Ga2ScN3 [Immm], neutral N vacancy (VN), N-rich by ML-r2SCAN => E_form 2.23 eV
Mo2CuMn2S9 [P1], neutral Mo vacancy (VMo), Mo-rich by ML-r2SCAN => E_form 5.21 eV
luzonite-type Ga3InN4, neutral In vacancy (VIn), In-rich by ML-r2SCAN => E_form 5.93 eV
SnHgNa2TeSe3 [P1], neutral Na vacancy (VNa), Na-rich by ML-r²SCAN+rVV10 => E_form 2.78 eV
BiNiSc [F-43m], neutral Sc vacancy (VSc), Sc-rich by ML-r²SCAN+rVV10 => E_form 2.84 eV
NiRh3Al4 [P4/mmm], neutral Al vacancy, Al-rich by ML-r2SCAN => E_form 2.29 eV
BaNiF4 [Cmc21], neutral Ni vacancy, Ni-rich by ML-r2SCAN => E_form 5.20 eV
Ir6Cr6Sr [Amm2], neutral Ir vacancy (VIr), Ir-rich by ML-r2SCAN => E_form 2.09 eV
Pu2In2O7 [Fd-3m], neutral O vacancy (VO), O-rich by ML-r2SCAN => E_form 3.47 eV
ruthenium diarsenide [Pnnm], neutral Ru vacancy (VRu), Ru-rich by ML-r2SCAN => E_form 3.28 eV
Pt4BeS5 [P-4m2], neutral S vacancy (VS), S-rich by ML-r2SCAN => E_form 3.40 eV
Ga4MgSe7 [P2_1/m], neutral Se vacancy (VSe), Se-rich by ML-r²SCAN+rVV10 => E_form 1.76 eV
Bi2IrMg6 [Immm], neutral Bi vacancy (VBi), Bi-rich by ML-r2SCAN => E_form 1.67 eV
Pb2HfO [Cmmm], neutral O vacancy (VO), O-rich by ML-r2SCAN => E_form 5.64 eV
Cu5Al2ScRa2O11 [Imm2], neutral Al vacancy (VAl), Al-rich by ML-r2SCAN => E_form 9.35 eV
InMg2N [P6_3/mmc], neutral N vacancy (VN), N-rich by ML-r2SCAN => E_form 2.56 eV